# ML estimates for real and hypothetical materials

Crystal, Space group, System, Theory, Remark, Result
tetragonal BaS3(101)/orthorhombic Ca2Sn(100), -, -, ML-r2SCAN+rVV10 with HSE06 band edges, -, VBO (BaS3 relative to Ca2Sn) -2.06 eV
Ca2CuO2I2 in bilayer form, -, -, ML-r2SCAN+rVV10, this method failed a lab check, ideal work of separation 0.254 J m-2
KYMg4Se4S2, P-1, "neutral K monovacancy, K-rich", ML-r2SCAN+rVV10, -, formation energy 3.83 eV
Ba6Ti12Ga2Fe4O39, C2/c, -, ML-r2SCAN+U, without LO-TO splitting, ω_max(Γ) 851 1/cm
SrRh2O4, P2/c, -, ML-DFT (r2SCAN), -, K0 137 GPa
AlN, P63mc, C-for-N substitution, "an ML model of the study of a defect (r2SCAN, against HSE06's band edges)", further charges may be stable, "defect formation energy for a midgap Fermi level, minimized over the allowed atomic chemical potentials 1.36 eV"
amorphous S91Y9 oxide, -, -, ML-hybrid DFT (HSE06), a learned potential made the glass, predicted band gap including tail states 5.46 eV
K2MgGeTe4, I-42m, "antisite Ge on the K sublattice, optimal growth conditions for forming the defect", ML-r2SCAN with HSE06 band edges, further charges may be stable, formation energy with the Fermi level at midgap 1.12 eV
RbCoCl3, C2/m, -, ML-r2SCAN+rVV10, -, effective mass of holes 7.8 m_e
Sr2GdRuS6, P21/c, at 300 K, ML-DFT (r2SCAN), -, isotopically pure lattice thermal conductivity 1.73 W/(m K)
Ba6Sr3Ca3Co2P6, P21/m, -, ML-DFT (r2SCAN), -, formation energy per atom -0.90 eV/atom
Ho3Cu3Sn, Pbcn, -, "ML-r2SCAN, quasi-harmonic to first order", -, mean linear thermal expansion coefficient at 300 K from r2SCAN 13.5 10⁻⁶/K
Mg24GeMo2N20, P-6m2, -, ML-DD-r2SCANH with spin-orbit coupling, -, predicted band gap 1.41 eV
PdGeS3, C2/m, F-for-S substitution, ML-hybrid DFT (HSE06), further charges may be stable, acceptor ionization energy (0/1−) 1.66 eV
Al(111)/Al-terminated V2AlC(0001) (211 MAX structure), -, -, ML-r2SCAN+rVV10, this method failed a lab check, work of separation W_sep 2.24 J m-2
Si0.38Hf0.37Ta0.18La0.07O2.055 glass, -, -, ML-r2SCAN with HSE06's shift, a learned potential made the glass; this method failed a lab check, predicted Tauc optical gap 5.30 eV
Mg2MnTi3N6(100) slab, P2/m, -, ML-DFT (r2SCAN), -, hydrogen adsorption energy calculated with the r²SCAN functional -0.16 eV
fcc Ga, -, single rhodium impurity atom, ML-DFT (r2SCAN), -, heat of solution with respect to the pure elemental solute -1.31 eV
Ni alloyed with H (T = 500 K), -, -, ML-DFT (r2SCAN), -, grain boundary segregation free energy -0.29 eV
Sc3Co4Si4(110) slab, I-43m, -, ML-RPBE, -, ΔE_Cl (RPBE) -2.33 eV
GaCrSbO6, P42nm, -, ML-hybrid DFT (HSE06), -, predicted band gap 2.23 eV
Au, Fm-3m, dilute In solute, ML-DFT (r2SCAN), -, heat of solution with respect to the pure elemental solute -0.61 eV
Y4Al4O11, Pm, -, ML-DFT (r2SCAN), without LO-TO splitting, ω_max(Γ) 746 1/cm
La3AlO5(112) slab, P4/mmm, -, ML-DFT (PBEsol), -, work function φ 2.46 eV